Estimates, from a fitted model

# ML-estimated Poissons ratio; ML-estimated Debye temperature θ_D [K]; ML-estimated thermal conductivity k [W/(m K)]
PN, 0.20, 528, 48
Zr3Hf2N3O2, 0.26, 473, 16
CeOSbS2, 0.29, 256, 0.9
YAlF6, 0.25, 474, 5.4
FeGa2.85Al0.15, 0.23, 402, 4.1
NiSb3, 0.29, 239, 21
CaGeO2, 0.27, 378, 3.5
Rb0.08Cs0.92, 0.34, 41.8, 15
Ag3P, 0.37, 203, 26
Na3O20, 0.28, 272, 1.8
Ga3Sn, 0.33, 215, 48
MnSi2, 0.20, 729, 10
TlFeCoI6, 0.31, 108, 0.69
K6GeSO8, 0.29, 320, 1.2
CdBr2O8, 0.28, 232, 1.9
Ti5.024Si2.528Al0.4301Ga0.0179, 0.23, 561, 9
La2BaY2O7, 0.29, 404, 1.6
Nd2BaAl2S7, 0.27, 299, 0.8
CsTeI4Cl, 0.27, 100.0, 0.33
H4ZrC4N, 0.29, 361, 3.8
HfNb2, 0.40, 185, 17
FeGe3, 0.23, 381, 6.9
R-3 FeI3, 0.26, 121, 1.1
Ba0.32Sr0.68MoO4, 0.30, 328, 3.0
Ca5Zn3Si5N12, 0.26, 642, 4.8
TiSn3, 0.30, 255, 18
CoV2, 0.35, 443, 17
Si2P2O, 0.21, 448, 11
Na3La3YRh3O12, 0.30, 398, 1.9
HSi2, 0.23, 413, 18
GdCsGe2Se2O10, 0.27, 305, 1.9
Rb8P2O9, 0.32, 224, 0.9